These calculated values have been blurred a little, so none is exact.

In the case of In in Ta at 450 K, the free energy of segregation to grain boundaries from approximate DFT-r2SCAN is about -0.51 eV.
This section concerns Rh with Re in solid solution (500 K), whose free energy of segregation to grain boundaries in approximate DFT-r2SCAN is about -0.30 eV.
For the Ti impurity in HCP Co at T = 600 K, we find the approximate DFT-r2SCAN free energy of segregation to grain boundaries to be -0.41 eV.
In the case of Pt with O in solid solution (700 K), the free energy of segregation to grain boundaries from approximate DFT-r2SCAN is about -0.53 eV.
For Mo with O in solid solution (900 K), we find the approximate DFT-r2SCAN free energy of segregation to grain boundaries to be -2.5 eV.
For Ga in Ag at 900 K, the free energy of segregation to grain boundaries expected from approximate DFT-r2SCAN is -0.34 eV.
Our approximate DFT-r2SCAN estimate of the free energy of segregation to grain boundaries for Au with Bi in solid solution (750 K) is about -0.5 eV.
If you need the free energy of segregation to grain boundaries for Rh with Re in solid solution (500 K), approximate DFT-r2SCAN gives -0.28 eV.
In this work, the free energy of segregation to grain boundaries for Be in W at 800 K at the approximate DFT-r2SCAN level is -1.97 eV.
In approximate DFT-r2SCAN, the free energy of segregation to grain boundaries associated with Ti with Mo in solid solution (550 K) is about -0.40 eV.
In approximate DFT-r2SCAN, the free energy of segregation to grain boundaries associated with Au in W at 450 K is -1.72 eV.
Turning to Ir with Br in solid solution (400 K), the approximate DFT-r2SCAN free energy of segregation to grain boundaries amounts to about -2.20 eV.
What does approximate DFT-r2SCAN give for the free energy of segregation to grain boundaries of Al with Bi in solid solution (700 K)? -0.94 eV.
The approximate DFT-r2SCAN number for the free energy of segregation to grain boundaries of Co with Nb in solid solution (650 K) is about -0.7 eV.
Result for Ir with Ba in solid solution (750 K), approximate DFT-r2SCAN level, free energy of segregation to grain boundaries: about -3.7 eV.
When Cu with Mo in solid solution (750 K) is treated with approximate DFT-r2SCAN, the free energy of segregation to grain boundaries is about -0.60 eV.
For the free energy of segregation to grain boundaries for Al in Ag at 450 K, the approximate DFT-r2SCAN value is -0.15 eV.
